Properties predicted by machine learning for possibly hypothetical materials.

C₁₀H₁₈AgN₃O₆ in P-1, #2, paired O-on-H and H-on-O antisites, charge: 0 / ML-r2SCAN+rVV10 / defect formation energy E_form of a closely spaced antisite pair 0.71 eV